Throughout this document, values are a machine-learned model's estimates of what the named functional would produce, not calculations or measurements. Some random noise has been added.

Surrogate HSE06 puts the pair binding strength (energy by which the neutral pair lies below its separate neutral constituents) for SiGe (F-43m) with one Sb atom in place of a host Si atom sitting right next to the O-on-Ge substitution at about 1.2 eV.
At the surrogate HSE06 level, the binding energy (energy released when two neutral defects form a neutral pair) for Te on the As sublattice and the N-on-As substitution on neighbouring sites in zinc-blende GaAs is 0.7 eV.
For a system consisting of the B_i defect at the boundary between Ge(001) and a film of amorphous PrYO3 (remark: an idealized interface; a learned potential made the glass), the surrogate r2SCAN interface segregation energy (referenced to the dopant inside the semiconductor, negative if the best interface site attracts it) is about -3.3 eV.
For the Pb(111)/AlPO4(10-12) (berlinite structure) junction incorporating 3/4 ML of O (remark: this method failed a lab check: a work of adhesion's change between two substrates), the relaxed adhesion energy (work per area to split the interface, minimized over which surface keeps the impurity) expected from surrogate r2SCAN+rVV10 is 0.60 J/m2.
Note that the surrogate HSE06 pair stabilization energy (energy saved by combining two neutral defects into a neutral complex) for an extra Mn atom between lattice sites taken up by the C vacancy in 3C-SiC is 4.04 eV.
For the nearest-neighbour pair of the Ge monovacancy and interstitial Li in SiGe, ordered as zinc blende (the real alloy is random), the pair binding strength (energy by which the neutral pair lies below its separate neutral constituents) at the surrogate HSE06 level of theory is 1.4 eV.
Method: surrogate HSE06; property: pairwise binding energy; structure: Ru at a site normally held by Si in the first coordination shell of a single Ru atom replacing Si in SiGe, ordered as zinc blende (the real alloy is random) (remark: all defects neutral); value: 0.2 eV.
The value we adopt for the surrogate r2SCAN relaxed work of separation of rutile-type TiO2(110) coated with Sb(0001), with Cl at 7.3 atoms per nm² at the boundary (remark: not checked against measurements) is 0.25 J/m².
Q: What is the surrogate r2SCAN relaxed adhesion energy (work per area to split the interface, minimized over which surface keeps the impurity) for Nb(110) on niobium monoxide-type NbO(110) with 3.0 atoms/nm² of Si where the two meet (remark: not checked against measurements)? A: about 3.2 J/m².
Surrogate r2SCAN predicts the segregation energy (energy change on moving the dopant from inside the semiconductor to its most stable interface site) for the FeGe (FeSi type)/Ge(001) interface with interstitial Na (remark: an idealized interface) to be -1.70 eV.
The predicted relaxed separation work for the Ag(111)/B-ended aluminium diboride-type TiB2(0001) interface after the addition of 3.6 atoms of S per square nanometre (remark: not checked against measurements), using surrogate r2SCAN, is 1.0 J/m2.
When the Co_i defect trapped by the dopant-decorated vacancy N2V in Ge is treated with surrogate HSE06, the interstitial trapping energy (energy before capture minus energy after, neutral charge states throughout) is 2.23 eV.
